ML-r2SCAN gives Ca2AlNbO6 (R-3) an optical permittivity ε_opt of 4.23.
ML-r2SCAN gives CaO2C2 (P-3m1, No. 164) an electronic contribution to the dielectric constant from r2SCAN of 3.18.
ML-HSE06 gives AgFeO2 (R-3m, No. 166) an optical permittivity ε_opt of 6.28.
ML-r²SCAN+U and HSE06 predicts that double perovskite Ca2MgWO6 has an optical permittivity ε_opt of 3.90.